{"compound": "Al4Zn6Re3Sn2W", "space_group": "R3", "method": "ML-r²SCAN", "bulk modulus K [GPa]": 139}
{"compound": "Mg3Sn2O7", "space_group": "I4/mmm", "system": "B incorporated on the Sn sublattice (B_Sn), in the growth that favours it most", "method": "ML-r²SCAN with HSE06 band edges", "remark": "further charges may be stable", "defect formation energy at mid-gap [eV]": 2.0}
{"compound": "Sc2(SeO4)3", "space_group": "P2_1/c", "method": "ML-r²SCANh", "electronic contribution to the dielectric constant": 2.8}
{"compound": "amorphous Si23As11Te66", "method": "ML-r²SCAN with HSE06's shift", "remark": "a learned potential made the glass; this method failed a lab check", "predicted Tauc gap [eV]": 1.0}